# Estimates from a network trained on simulations

ML-r²SCAN run on F8 Ge1 Sn1 Zn1 (Pmm2) finished: cohesive energy with spin-orbit coupling = 3.92 eV/atom